Estimates from a network trained on simulations for possibly hypothetical materials (not first-principles results).

ML-r2SCAN run on Mo4Cu4Sc7ZrC4 (P-1) finished: interband imaginary permittivity ε″ at 1.25 eV = 27
ML-r2SCAN run on Pd2AgBe3Ca8 (Pm) finished: interband imaginary permittivity ε″ at 1.25 eV = 21
ML-r2SCAN run on Al4ZnRhY2 (Amm2) finished: interband imaginary permittivity ε″ at 1.25 eV = 29
ML-r2SCAN run on Al3Pd2Co (P4/mmm) finished: interband imaginary permittivity ε″ at 1.25 eV = 9
ML-r2SCAN run on Pt2InLa3 (P-3m1) finished: interband imaginary permittivity ε″ at 1.25 eV = 25
ML-r2SCAN run on Bi2Zr3ScP2 (P3m1) finished: interband imaginary permittivity ε″ at 1.25 eV = 23
ML-r2SCAN run on In4PtIrSr2 (Amm2) finished: interband imaginary permittivity ε″ at 1.25 eV = 24
ML-r2SCAN run on Mg4Si3GePt4 (Cmmm) finished: interband imaginary permittivity ε″ at 1.25 eV = 24
ML-r2SCAN run on Au3Ga2Ag2 (C2/m) finished: interband imaginary permittivity ε″ at 1.25 eV = 36
ML-r2SCAN run on RuCrHfTi (P4mm) finished: interband imaginary permittivity ε″ at 1.25 eV = 20
ML-r2SCAN run on Cu7Sc3Si4 (C2/m) finished: interband imaginary permittivity ε″ at 1.25 eV = 27
ML-r2SCAN run on AuY7 (Fm-3m) finished: interband imaginary permittivity ε″ at 1.25 eV = 29
ML-r2SCAN run on V4IrZr (Cmcm) finished: interband imaginary permittivity ε″ at 1.25 eV = 45
ML-r2SCAN run on Ag12In11Mg8CaTe2 (I-4m2) finished: interband imaginary permittivity ε″ at 1.25 eV = 30
ML-r2SCAN run on AlPdNiMg (P6_3mc) finished: interband imaginary permittivity ε″ at 1.25 eV = 11
ML-r2SCAN run on Ti4Y3CaO12 (Pm) finished: interband imaginary permittivity ε″ at 1.25 eV = 1.7
ML-r2SCAN run on Au7Sn2Ni3 (Fmmm) finished: interband imaginary permittivity ε″ at 1.25 eV = 31
ML-r2SCAN run on Co3AgS4 (P4_2/m) finished: interband imaginary permittivity ε″ at 1.25 eV = 15
ML-r2SCAN run on Sm5Ge3C (P6_3/mcm) finished: interband imaginary permittivity ε″ at 1.25 eV = 18
ML-r2SCAN run on In7Au (Fm-3m) finished: interband imaginary permittivity ε″ at 1.25 eV = 44
ML-r2SCAN run on Pt6FeVAl3Ca (P4/mmm) finished: interband imaginary permittivity ε″ at 1.25 eV = 35
ML-r2SCAN run on AlScPtTi (F-43m) finished: interband imaginary permittivity ε″ at 1.25 eV = 25
ML-r2SCAN run on BiPd2La (Pmmn) finished: interband imaginary permittivity ε″ at 1.25 eV = 29
ML-r2SCAN run on GaZnAuSc (F-43m) finished: interband imaginary permittivity ε″ at 1.25 eV = 37
ML-r²SCAN+rVV10 run on Sr6Ca2Y3Zr3Sb3As12 (Fmmm) finished: interband imaginary permittivity ε″ at 1.25 eV = 9
ML-r²SCAN+rVV10 run on In3RhF (Cmmm) finished: interband imaginary permittivity ε″ at 1.25 eV = 7
ML-r2SCAN run on CaPd3 (R-3m) finished: interband imaginary permittivity ε″ at 1.25 eV = 33
ML-r²SCAN+rVV10 run on AgTe2S (I4/mmm) finished: interband imaginary permittivity ε″ at 1.25 eV = 21
ML-r2SCAN run on Pd7Cu6Sc2Mg6 (Pmmm) finished: interband imaginary permittivity ε″ at 1.25 eV = 22
ML-r2SCAN run on Pd8B2P (Immm) finished: interband imaginary permittivity ε″ at 1.25 eV = 27
ML-r2SCAN run on Sn6CuZnBa2 (I4mm) finished: interband imaginary permittivity ε″ at 1.25 eV = 29
ML-r2SCAN run on MnY2SrN4 (Cmcm) finished: interband imaginary permittivity ε″ at 1.25 eV = 4.6